Machine-learning estimates, not calculations

We ran surrogate DFT-HSE06 on a defect pair of vanadium on the Si site and a Ni interstitial in 4H-SiC (remark: shallow levels aren't counted) and found that its charge-state transition level (+1/0) referenced to the VBM is 1.22 eV.
We ran estimated DFT-HSE06 on the In-Sc pair (In_Al–Sc_Al) in wurtzite AlN (space group P6_3mc, No. 186) and found that its pair binding energy (> 0 is attractive) for p-type limit, E_F = E_v is -0.04 eV.
When the Fe-Ge pair (Fe_Al–Ge_Al) in alpha-Al2O3 is calculated with ML-estimated DFT-HSE06, the pair binding energy (> 0 is attractive) for Fe_Al^• + Ge_Al^• ⇌ (Fe_Al-Ge_Al)^•• is -0.41 eV.
We ran ML-DFT-HSE06 on the Li-Mg pair (Li_Si–Mg_Si) in β-Si3N4 (remark: shallow levels aren't counted) and found that its charge-state transition level (-4/-5) referenced to the VBM is 3.66 eV.
We ran surrogate DFT-HSE06 on Nb migration by the interstitial mechanism in ZrO2 (space group P21/c) (monoclinic, charge +1) and found that its migration barrier is 2.57 eV.
We ran estimated DFT-HSE06 on the Sc-Sr pair (Sc_La–Sr_La) in hexagonal La2O3 (remark: shallow levels aren't counted) and found that its charge-state transition level (+1/0) referenced to the VBM is 0.66 eV.
When the As-C pair (As_O–C_i) in α-quartz GeO2 (space group P3_121, No. 152) is calculated with surrogate DFT-HSE06 (remark: shallow levels aren't counted), the charge-state transition level (0/-1) referenced to the VBM is 4.37 eV.
When the Sc-F pair (Sc_Zn–F_i) in wurtzite ZnO (space group P6_3mc, No. 186) is calculated with surrogate DFT-HSE06, the pair binding energy (> 0 is attractive) for E_F = E_v + E_g/2 is 0.91 eV.
We ran estimated DFT-HSE06 on the Sb-F pair (Sb_Si–F_i) in α-quartz SiO2 (space group P3_221, No. 154) (remark: shallow levels aren't counted) and found that its charge-state transition level (+1/0) referenced to the VBM is 0.33 eV.
When the Hf-vacancy pair (Hf_Ga–V_P) in cubic GaP is calculated with surrogate DFT-HSE06, the pair binding energy (> 0 is attractive) for neutral pair from neutral constituents is 2.23 eV.
We ran ML-predicted DFT-HSE06 on the Te-N pair (Te_N–N_i) in α-GaN (remark: shallow levels aren't counted) and found that its charge-state transition level (+4/+2) under the CBM is 2.77 eV.
We ran surrogate DFT-r2SCAN on P_i diffusion in rock-salt MgO (space group Fm-3m, No. 225) (5+ charge state) and found that its migration barrier is 3.44 eV.